A fitted model's guesses for real and hypothetical materials (not first-principles results):

1. Ta dissolved in Al at 850 K: ML-r²SCAN GB segregation free energy -0.30 eV
2. Ba dissolved in Ag at 600 K: ML-r²SCAN GB segregation free energy -1.36 eV
3. I in Cu at 750 K: ML-r²SCAN GB segregation free energy -1.27 eV
4. O dissolved in Ta at 600 K: ML-r²SCAN GB segregation free energy -1.38 eV
5. Sb in hcp Co at 650 K: ML-r²SCAN GB segregation free energy -0.59 eV
6. I dissolved in Ru at 800 K: ML-r²SCAN GB segregation free energy -1.41 eV
7. Ti dissolved in Cu at 900 K: ML-r²SCAN GB segregation free energy -0.42 eV
8. Ta dissolved in Al at 500 K: ML-r²SCAN GB segregation free energy -0.32 eV
9. Sb dissolved in W at 600 K: ML-r²SCAN GB segregation free energy -1.84 eV
10. Tl dissolved in Al at 900 K: ML-r²SCAN GB segregation free energy -0.73 eV
11. Ni in Ti at 750 K: ML-r²SCAN GB segregation free energy -0.63 eV
12. Tc dissolved in Ag at 800 K: ML-r²SCAN GB segregation free energy -0.03 eV
13. Mn in hcp Co at 700 K: ML-r²SCAN GB segregation free energy -0.22 eV
14. Na dissolved in Rh at 600 K: ML-r²SCAN GB segregation free energy -0.75 eV
15. Au in Ru at 600 K: ML-r²SCAN GB segregation free energy -0.70 eV
16. Hg in Ru at 450 K: ML-r²SCAN GB segregation free energy -0.92 eV